1. aluminum thallium telluride Al₃TlTe₇ in Cc, (010) surface plane, from the bulk band edges: ML-r²SCAN+rVV10 ionization potential 5.2 eV
2. barium radium gallium selenide BaRa₂Ga₆Se₁₂ in P1̄, (102) surface plane, from the bulk band edges: ML-r2SCAN ionization potential 5.7 eV